{"compound": "interface of PbSnO₃ with BiGaₓIn₁₋ₓO₃ (x = 0.5) grown on BaZr₀.₇₅Ti₀.₂₅O₃(001)", "method": "an ML model of a dielectric-dependent hybrid + SOC", "remark": "this method failed a lab check", "conduction band offset ΔEc (positive if lower in the first layer) [eV]": 0.5}
{"compound": "AgNbO3/BaSn0.25Ge0.75O3 on GdScO3(001)", "method": "an ML model of a dielectric-dependent hybrid + SOC", "remark": "this method failed a lab check", "conduction band offset ΔEc (positive if lower in the first layer) [eV]": -1.2}
{"compound": "interface of SrZrₓTi₁₋ₓO₃ (x = 0.5) with BiInO₃ grown on BaZrO₃(001)", "method": "an ML model of a dielectric-dependent hybrid + SOC", "remark": "this method failed a lab check", "conduction band offset ΔEc (positive if lower in the first layer) [eV]": -0.2}
{"compound": "interface of YₓBi₁₋ₓScO₃ (x = 0.5) with PbSnₓTi₁₋ₓO₃ (x = 0.75) grown on Sr₀.₅Pb₀.₅TiO₃(001)", "method": "an ML model of a dielectric-dependent hybrid + SOC", "remark": "this method failed a lab check", "conduction band offset ΔEc (positive if lower in the first layer) [eV]": -1.1}
{"compound": "interface of PbZrₓGe₁₋ₓO₃ (x = 0.25) with BiGaO₃ grown on NdScO₃(001)", "method": "an ML model of a dielectric-dependent hybrid + SOC", "remark": "this method failed a lab check", "conduction band offset ΔEc (positive if lower in the first layer) [eV]": 0.2}
{"compound": "interface of BaₓSr₁₋ₓZrO₃ (x = 0.5) with CaₓPb₁₋ₓHfO₃ (x = 0.5) grown on YLuO₃(001)", "method": "an ML model of a dielectric-dependent hybrid + SOC", "remark": "this method failed a lab check", "conduction band offset ΔEc (positive if lower in the first layer) [eV]": 0.3}
{"compound": "interface of KTaO₃ with BaₓPb₁₋ₓHfO₃ (x = 0.5) grown on NaTaO₃(001)", "method": "an ML model of a dielectric-dependent hybrid + SOC", "remark": "this method failed a lab check", "conduction band offset ΔEc (positive if lower in the first layer) [eV]": 0.8}
{"compound": "interface of BaTiO₃ with BaₓSr₁₋ₓTiO₃ (x = 0.5) grown on YAl₀.₂₅Lu₀.₇₅O₃(001)", "method": "an ML model of a dielectric-dependent hybrid + SOC", "remark": "this method failed a lab check", "conduction band offset ΔEc (positive if lower in the first layer) [eV]": 0.1}
{"compound": "β-Al1.25In0.25Ga0.5O3/β-Al0.25Ga1.75O3 on β-Al0.75Ga1.25O3(010)", "method": "an ML model of a dielectric-dependent hybrid + SOC", "remark": "this method failed a lab check", "conduction band offset ΔEc (positive if lower in the first layer) [eV]": -0.5}
{"compound": "interface of β-InGaO₃ with β-AlInₓGa₁₋ₓO₃ (x = 0.5) grown on β-Al₁.₅Ga₀.₅O₃(010)", "method": "an ML model of a dielectric-dependent hybrid + SOC", "remark": "this method failed a lab check", "conduction band offset ΔEc (positive if lower in the first layer) [eV]": 0.9}
{"compound": "SrHf0.75Ti0.25O3/CaTiO3 on PbZrO3(001)", "method": "an ML model of a dielectric-dependent hybrid + SOC", "remark": "this method failed a lab check", "conduction band offset ΔEc (positive if lower in the first layer) [eV]": -0.9}
{"compound": "interface of β-AlₓIn₁₋ₓGaO₃ (x = 0.5) with β-Al₀.₂₅In₀.₅Ga₁.₂₅O₃ grown on β-Ga₂O₃(2̄01)", "method": "an ML model of a dielectric-dependent hybrid + SOC", "remark": "this method failed a lab check", "conduction band offset ΔEc (positive if lower in the first layer) [eV]": -0.1}
{"compound": "β-Al0.25In0.5Ga1.25O3/β-Al0.75Ga1.25O3 on β-Al0.25Ga1.75O3(001)", "method": "an ML model of a dielectric-dependent hybrid + SOC", "remark": "this method failed a lab check", "conduction band offset ΔEc (positive if lower in the first layer) [eV]": 0.9}
{"compound": "interface of KₓAg₁₋ₓTaO₃ (x = 0.5) with YScO₃ grown on BaZr₀.₅Ti₀.₅O₃(001)", "method": "an ML model of a dielectric-dependent hybrid + SOC", "remark": "this method failed a lab check", "conduction band offset ΔEc (positive if lower in the first layer) [eV]": 2.6}
{"compound": "interface of β-(InₓGa₁₋ₓ)₂O₃ (x = 0.25) with β-(AlₓGa₁₋ₓ)₂O₃ (x = 0.375) grown on β-Al₀.₂₅In₀.₅Ga₁.₂₅O₃(2̄01)", "method": "an ML model of a dielectric-dependent hybrid + SOC", "remark": "this method failed a lab check", "conduction band offset ΔEc (positive if lower in the first layer) [eV]": 0.5}
{"compound": "interface of Ca₀.₅Pb₀.₅Zr₀.₇₅Ti₀.₂₅O₃ with BaZrO₃ grown on La₀.₅Bi₀.₅In₀.₅Y₀.₅O₃(001)", "method": "an ML model of a dielectric-dependent hybrid + SOC", "remark": "this method failed a lab check", "conduction band offset ΔEc (positive if lower in the first layer) [eV]": 0.6}
{"compound": "interface of β-(InₓGa₁₋ₓ)₂O₃ (x = 0.125) with β-(AlₓGa₁₋ₓ)₂O₃ (x = 0.375) grown on β-Al₀.₂₅In₀.₂₅Ga₁.₅O₃(010)", "method": "an ML model of a dielectric-dependent hybrid + SOC", "remark": "this method failed a lab check", "conduction band offset ΔEc (positive if lower in the first layer) [eV]": 0.9}
{"compound": "interface of YInO₃ with PbZrO₃ grown on PbHfO₃(001)", "method": "an ML model of a dielectric-dependent hybrid + SOC", "remark": "this method failed a lab check", "conduction band offset ΔEc (positive if lower in the first layer) [eV]": -0.5}
{"compound": "interface of PbZrO₃ with KNbO₃ grown on Ba₀.₅Pb₀.₅SnO₃(001)", "method": "an ML model of a dielectric-dependent hybrid + SOC", "remark": "this method failed a lab check", "conduction band offset ΔEc (positive if lower in the first layer) [eV]": -1.3}
{"compound": "interface of KTaₓNb₁₋ₓO₃ (x = 0.25) with PbHfO₃ grown on BiAl₀.₂₅Sc₀.₇₅O₃(001)", "method": "an ML model of a dielectric-dependent hybrid + SOC", "remark": "this method failed a lab check", "conduction band offset ΔEc (positive if lower in the first layer) [eV]": 1.0}
{"compound": "interface of β-Al₁.₂₅In₀.₂₅Ga₀.₅O₃ with β-(InₓGa₁₋ₓ)₂O₃ (x = 0.125) grown on β-AlGaO₃(001)", "method": "an ML model of a dielectric-dependent hybrid + SOC", "remark": "this method failed a lab check", "conduction band offset ΔEc (positive if lower in the first layer) [eV]": -0.9}
{"compound": "La0.5Bi0.5InO3/CaZr0.75Hf0.25O3 on Ca0.5Pb0.5Zr0.75Ti0.25O3(001)", "method": "an ML model of a dielectric-dependent hybrid + SOC", "remark": "this method failed a lab check", "conduction band offset ΔEc (positive if lower in the first layer) [eV]": 1.1}
{"compound": "interface of CaHfO₃ with LaAlₓLu₁₋ₓO₃ (x = 0.5) grown on KNbO₃(001)", "method": "an ML model of a dielectric-dependent hybrid + SOC", "remark": "this method failed a lab check", "conduction band offset ΔEc (positive if lower in the first layer) [eV]": 0.5}
{"compound": "interface of KNbO₃ with KNbO₃ grown on SrTiO₃(001)", "method": "an ML model of a dielectric-dependent hybrid + SOC", "remark": "this method failed a lab check", "conduction band offset ΔEc (positive if lower in the first layer) [eV]": 0.0}
{"compound": "interface of SrSnO₃ with PbZrₓTi₁₋ₓO₃ (x = 0.5) grown on SrHf₀.₇₅Ti₀.₂₅O₃(001)", "method": "an ML model of a dielectric-dependent hybrid + SOC", "remark": "this method failed a lab check", "conduction band offset ΔEc (positive if lower in the first layer) [eV]": 0.4}
{"compound": "interface of BaₓSr₁₋ₓTiO₃ (x = 0.5) with SrTiO₃ grown on SrSnO₃(001)", "method": "an ML model of a dielectric-dependent hybrid + SOC", "remark": "this method failed a lab check", "conduction band offset ΔEc (positive if lower in the first layer) [eV]": 0.1}
{"compound": "interface of SrₓPb₁₋ₓSnO₃ (x = 0.5) with SrHfₓSn₁₋ₓO₃ (x = 0.5) grown on SrTiO₃(001)", "method": "an ML model of a dielectric-dependent hybrid + SOC", "remark": "this method failed a lab check", "conduction band offset ΔEc (positive if lower in the first layer) [eV]": 2.4}
{"compound": "Sr0.5Pb0.5Sn0.5Ti0.5O3/LaScO3 on SrTiO3(001)", "method": "an ML model of a dielectric-dependent hybrid + SOC", "remark": "this method failed a lab check", "conduction band offset ΔEc (positive if lower in the first layer) [eV]": 1.8}
{"compound": "interface of Ba₀.₅Sr₀.₅Zr₀.₂₅Hf₀.₇₅O₃ with Y₀.₅Bi₀.₅Al₀.₂₅Sc₀.₇₅O₃ grown on SrHfO₃(001)", "method": "an ML model of a dielectric-dependent hybrid + SOC", "remark": "this method failed a lab check", "conduction band offset ΔEc (positive if lower in the first layer) [eV]": -0.6}
{"compound": "interface of Sr₀.₅Pb₀.₅Hf₀.₂₅Ti₀.₇₅O₃ with YInO₃ grown on LaGaO₃(001)", "method": "an ML model of a dielectric-dependent hybrid + SOC", "remark": "this method failed a lab check", "conduction band offset ΔEc (positive if lower in the first layer) [eV]": 1.6}
{"compound": "interface of AgSbO₃ with CaZrO₃ grown on NaTaO₃(001)", "method": "an ML model of a dielectric-dependent hybrid + SOC", "remark": "this method failed a lab check", "conduction band offset ΔEc (positive if lower in the first layer) [eV]": 3.9}
{"compound": "interface of KTaO₃ with LaAlₓIn₁₋ₓO₃ (x = 0.75) grown on SrTiO₃(001)", "method": "an ML model of a dielectric-dependent hybrid + SOC", "remark": "this method failed a lab check", "conduction band offset ΔEc (positive if lower in the first layer) [eV]": 2.7}